Estimates for ideal, clean interfaces

Formula & Theory & Remark & Work of separation [J/m²] \\
\hline
Fm-3m La(111) on P4$_2$/mnm IrO$_2$(110) & ML-estimated r2SCAN+rVV10 & - & 5.2 \\
P4$_2$/mnm TaO$_2$(100) on Pnma K$_2$SO$_4$(100) & ML-estimated r2SCAN+rVV10 & this method failed a lab check: work of separation & 0.6 \\
Fm-3m PtIn$_2$(111) on Pmmn Ag$_3$Sn(100) & ML-estimated r2SCAN+rVV10 & - & 1.4 \\
P6$_3$/mmc TaS$_2$(0001) on Fm-3m PtSn$_2$(110) & ML-estimated r2SCAN+rVV10 & - & 0.8 \\